Estimated by a model fitted to DFT

We ran ML-predicted r2SCAN+rVV10 on CuSe2(010) grown on Zr3GeO8(101) (remark: this method failed a lab check: work of separation) and found that its ideal work of separation is 0.59 J m-2.